Surrogate-model predictions

At the estimated HSE level, the Li_i-Sc_Mo associate in 2H-MoS2 shows a pair binding energy ((Sc_Mo–Li_i)× formed from Sc_Mo′ + Li_i•, energy cost of separating the pair) of 0.51 eV.
According to ML-HSE, Fe on Ga's site next to Hf on Ga's site in beta-Ga2O3 [C2/m] has a pair binding energy (E_F = E_v + E_g/2, energy cost of separating the pair) of 0.06 eV.
At the ML-estimated HSE level, Mg on Si's site next to interstitial Cu in α-quartz SiO2 [P3221] shows a pair binding energy (E_F = E_v + E_g/2, energy cost of separating the pair) of 2.9 eV.
At the surrogate HSE level, Hf on Ga's site next to a vacancy of Ga in zinc-blende GaAs [F-43m] (remark: shallow levels aren't counted) shows a transition level ε(-1/0) measured from the VBM of 0.21 eV.
According to surrogate HSE, the Sr_Al-Hf_Al associate in theta-Al2O3 has a pair binding energy ((Hf_Al–Sr_Al)′′ formed from Hf_Al′ + Sr_Al′, energy cost of separating the pair) of 0 eV.
According to ML-HSE, Ag migration by the interstitial mechanism in GeO2 [P3121] (α-quartz, charge +2) has a migration barrier of 0.32 eV.
At the ML-estimated HSE level, the Zr_B-Si_B associate in h-BN [P63/mmc] shows a pair binding energy (n-type limit, E_F = E_c, energy cost of separating the pair) of 0.81 eV.
According to estimated r²SCAN, N_i migration in Nb has a migration barrier of 1.39 eV.
At the surrogate HSE level, the Li_i-Ag_Si associate in Si shows a pair binding energy ((Ag_Si–Li_i)• formed from Ag_Si× + Li_i•, energy cost of separating the pair) of 0.42 eV.
According to ML-estimated HSE, the Si_As-N_As associate in cubic AsB [F-43m] has a pair binding energy ((N_As–Si_As)′ formed from N_As× + Si_As′, energy cost of separating the pair) of 0.12 eV.
At the ML-predicted r²SCAN level, N_i migration in 4H-CSi [P63mc] (+3 charge state) shows a migration barrier of 1.74 eV.
According to surrogate HSE, the V_Se-Nb_Zn associate in SeZn (remark: shallow levels aren't counted) has a transition level ε(+1/+3) measured from the VBM of 0.83 eV.